Estimated by a model fitted to DFT

Calculations on a complex of a Nb substitutional on Cu and interstitial H (Nb_Cu–H_i) in cuprite (copper(I) oxide) with ML-DFT-HSE06 (remark: shallow levels aren't counted) yield a transition level above valence band (+2/+1) of 0.05 eV.